Estimates for ideal, clean interfaces

| Formula | Theory | Remark | Result |
|---|---|---|---|
| R-3 La4Ti3O12(10-14) on Pmc21 AlInN2(100) [wurtzite (11-20)] | ML-estimated r²SCAN+rVV10 | - | work of interfacial separation 2.2 J/m² |
| TiAl(101)/MnP-type IrSi(011) interface | ML-estimated r²SCAN+rVV10 | this method has passed no lab check, and failed one on pairs that react | work of separation (WoS) 3.4 J/m² |
| TiC(100) on MoP(101̄1) | ML-estimated r²SCAN+rVV10 | - | work of interfacial separation 3.1 J/m² |
| P6222 NbGe2(0001) on Fm-3m LiI(100) | ML-estimated r²SCAN+rVV10 | this method failed a lab check: work of separation | work of interfacial separation 0.8 J/m² |
| TaC(100) on FePt(101) | ML-estimated r²SCAN+rVV10 | - | work of interfacial separation 2.6 J/m² |
| I-43d Cu15Si4(100) on Fm-3m NaF(100) | ML-estimated r²SCAN+rVV10 | this method failed a lab check: work of separation | work of interfacial separation 0.5 J/m² |
| TaO₂(110) on HfO₂(010) (Pbca) | ML-estimated r²SCAN+rVV10 | this method failed a lab check: work of separation | work of interfacial separation 1.8 J/m² |
| NbGa₃(112) on LuMg(110) | ML-estimated r²SCAN+rVV10 | - | work of interfacial separation 2.6 J/m² |
| P63mc GaN(11-20) on Cmc21 Bi2SiO5(100) | ML-estimated r²SCAN+rVV10 | - | work of interfacial separation 2.7 J/m² |
| NiSi(011) on YSe(100) | ML-estimated r²SCAN+rVV10 | - | work of interfacial separation 1.8 J/m² |
| Fm-3m PtSn2(111) on Pm-3m RbGeI3(110) | ML-estimated r²SCAN+rVV10 | this method failed a lab check: work of separation | work of interfacial separation 0.3 J/m² |
| YGe₃(010) on Ir₂P(110) | ML-estimated r²SCAN+rVV10 | - | work of interfacial separation 3.5 J/m² |
| I-4 ZnAl2Se4(100) on F-43m ZnS(110) | ML-estimated r²SCAN+rVV10 | - | work of interfacial separation 0.2 J/m² |
| Im-3m V(100) on P3121 Te(10-10) | ML-estimated r²SCAN+rVV10 | this method failed a lab check: work of separation | work of interfacial separation 3.1 J/m² |
| Rh(111)/wurtzite-type AlN(112̄0) interface | ML-estimated r²SCAN+rVV10 | this method failed its lab check | work of separation (WoS) 2.5 J/m² |
| NaBiO₃(0001) on CaS(100) | ML-estimated r²SCAN+rVV10 | - | work of interfacial separation 0.5 J/m² |
| bcc W(100) on Bi₂Te₃(0001) | ML-estimated r²SCAN+rVV10 | this method failed a lab check: work of separation | work of interfacial separation 2.2 J/m² |
| Y₂C₃(110) on YGe(010) | ML-estimated r²SCAN+rVV10 | - | work of interfacial separation 2 J/m² |
| Ba₃SnO(100) on Cu₃VSe₄(110) | ML-estimated r²SCAN+rVV10 | this method failed a lab check: work of separation | work of interfacial separation 1.5 J/m² |
| TaGe₂(0001) on Mg(0001) | ML-estimated r²SCAN+rVV10 | - | work of interfacial separation 2 J/m² |
| δ-NbN(100) on ScSb(100) | ML-estimated r²SCAN+rVV10 | - | work of interfacial separation 1.1 J/m² |
| TaAs(001) on ScAl₃C₃(101̄0) | ML-estimated r²SCAN+rVV10 | this method failed a lab check: work of separation | work of interfacial separation 2.9 J/m² |
| La₂TiO₅(001) on LiZnP(110) | ML-estimated r²SCAN+rVV10 | - | work of interfacial separation 1.4 J/m² |
| TbMg(100) on PdHg(111) | ML-estimated r²SCAN+rVV10 | - | work of interfacial separation 3.2 J/m² |